GaSe glass (atomic ratio Ga:Se = 80:20) by an ML model of a learned potential → mass density (ρ) 4.73 g cm⁻³
Y3Hf3In7SbAs6 (space group R-3m), (10-14) surface by ML-r²SCAN → surface energy per unit area 0.66 J m⁻²
Ag2SnTeS2 (space group Cmc21), (100) surface by ML-r2SCAN+rVV10 → surface energy per unit area 0.28 J m⁻²
La2O7Sn2 (space group P-1, no. 2), lanthanum vacancy hopping, ion charge: 3, path: the easiest by ML-r2SCAN on a learned potential's paths → migration barrier 2.40 eV